Estimated by a model fitted to DFT

HfZrO4 (Pc), Al on Hf's site next to Mn on Hf's site, an ordered alloy by surrogate HSE06 (remark: shallow levels aren't counted) → trap level Et − Ev (−1/−2) 2.1 eV
ZrSiO4 (I41/amd), substitutional Ca on the Zr site neighboring substitutional Lu on the Zr site by ML-predicted HSE06 (remark: shallow levels aren't counted) → trap level Et − Ev (+1/0) 0.17 eV
4H-SiC (P63mc), Ag on C's site next to interstitial Cu by estimated HSE06 (remark: shallow levels aren't counted) → trap level Et − Ev (0/−1) 1.71 eV
rutile (TiO2), substitutional Fe on the Ti site neighboring the vanadium interstitial by surrogate HSE06 (remark: shallow levels aren't counted) → trap level Et − Ev (+3/+2) 0.82 eV
diamond-cubic Ge (Fd-3m), substitutional P atom neighboring the N interstitial by ML-estimated HSE06 (remark: shallow levels aren't counted) → trap level Et − Ev (+1/0) 0.05 eV
monoclinic HfO2, Cr interstitial neighboring the Li interstitial by ML-estimated HSE06 (remark: shallow levels aren't counted) → trap level Et − Ev (+3/+2) 2.65 eV
rock-salt MgO, substitutional Al on the Mg site neighboring the F interstitial by ML-HSE06 (remark: shallow levels aren't counted) → trap level Et − Ev (+1/0) 0.69 eV
beta-Ga2O3 (C2/m), S on O's site next to Sc on Ga's site by ML-estimated HSE06 (remark: shallow levels aren't counted) → trap level Et − Ev (+5/+4) 0.51 eV
wurtzite AlN (P63mc), substitutional Cd on the Al site neighboring substitutional K on the Al site by ML-estimated HSE06 (remark: shallow levels aren't counted) → trap level Et − Ev (−2/−3) 2.69 eV
monoclinic ZrO2 (P21/c), substitutional Si on the O site neighboring substitutional Ti on the Zr site by estimated HSE06 (remark: shallow levels aren't counted) → trap level Et − Ev (+6/+4) 2.21 eV
hexagonal La2O3 (P-3m1), Mg on La's site next to interstitial La by ML-HSE06 (remark: shallow levels aren't counted) → trap level Et − Ev (+2/0) 4.48 eV
alpha-GaN, Li interstitial neighboring a N interstitial by ML-estimated HSE06 (remark: shallow levels aren't counted) → trap level Et − Ev (+2/+1) 1.11 eV
cubic diamond (C), substitutional Ga atom neighboring a substitutional Ti atom by surrogate HSE06 (remark: shallow levels aren't counted) → trap level Et − Ev (+1/0) 1.34 eV
InGaZnO4 (P2/m), substitutional K on the Ga site neighboring substitutional Mg on the In site, ordered alloy structure by surrogate HSE06 (remark: shallow levels aren't counted) → trap level Et − Ev (−2/−3) 1.8 eV
rutile GeO2 (P42/mnm), Li on Ge's site next to Ta on Ge's site by ML-predicted HSE06 (remark: shallow levels aren't counted) → trap level Et − Ev (+1/0) 0.5 eV
hexagonal BN, substitutional C on the B site neighboring the Cu interstitial by estimated HSE06 (remark: shallow levels aren't counted) → trap level Et − Ev (+1/0) 2.83 eV
cubic BAs (F-43m), Al on B's site next to a vacancy of B by ML-predicted HSE06 (remark: shallow levels aren't counted) → trap level Et − Ev (+1/0) 0.08 eV
rhombohedral LaAlO3 (R-3c), substitutional Ga on the Al site neighboring substitutional Nb on the La site by ML-predicted HSE06 (remark: shallow levels aren't counted) → trap level Et − Ev (+1/0) 3.95 eV
sinoite (Si2N2O), substitutional Cu on the Si site neighboring a vacant O site by ML-estimated HSE06 (remark: shallow levels aren't counted) → trap level Et − Ev (0/−1) 1.75 eV
beta-Si3N4 (P63/m), Na on Si's site next to Nb on Si's site by ML-HSE06 (remark: shallow levels aren't counted) → trap level Et − Ev (−2/−3) 4.83 eV
2H-WS2 (P63/mmc), substitutional Hf on the W site neighboring substitutional Sn on the W site by ML-estimated HSE06 (remark: shallow levels aren't counted) → trap level Et − Ev (0/−1) 0.11 eV
cubic GaAs, substitutional Ti on the Ga site neighboring the H interstitial by ML-estimated HSE06 (remark: shallow levels aren't counted) → trap level Et − Ev (+1/0) 0.39 eV
Si-I, substitutional Pt atom neighboring a Si interstitial by ML-HSE06 (remark: shallow levels aren't counted) → trap level Et − Ev (+2/+1) 0.23 eV
α-Al2O3 (R-3c), substitutional Ge on the Al site neighboring substitutional Si on the O site by surrogate HSE06 (remark: shallow levels aren't counted) → trap level Et − Ev (−1/−3) 6.66 eV
hafnon (HfSiO4), substitutional Mg on the Hf site neighboring a vacant Si site by ML-estimated HSE06 (remark: shallow levels aren't counted) → trap level Et − Ev (+1/0) 0.31 eV
tetragonal SrTiO3 (I4/mcm), Si on O's site next to interstitial Mn by estimated HSE06 (remark: shallow levels aren't counted) → trap level Et − Ev (+5/+3) 2.14 eV
alpha-quartz SiO2 (P3221), Ge on Si's site next to Nb on Si's site by ML-predicted HSE06 (remark: shallow levels aren't counted) → trap level Et − Ev (+1/0) 4.47 eV
rutile SnO2, substitutional I on the O site neighboring the Li interstitial by ML-estimated HSE06 (remark: shallow levels aren't counted) → trap level Et − Ev (+4/+2) 0.13 eV
wurtzite ZnO (P63mc), interstitial Li next to interstitial Mn by estimated HSE06 (remark: shallow levels aren't counted) → trap level Et − Ev (+1/0) 2.47 eV
wurtzite BeO, substitutional Si on the Be site neighboring the Cr interstitial by surrogate HSE06 (remark: shallow levels aren't counted) → trap level Et − Ev (+3/+2) 3.74 eV
cubic ZnTe, substitutional In on the Zn site neighboring substitutional Sc on the Zn site by ML-estimated HSE06 (remark: shallow levels aren't counted) → trap level Et − Ev (+2/0) 1.69 eV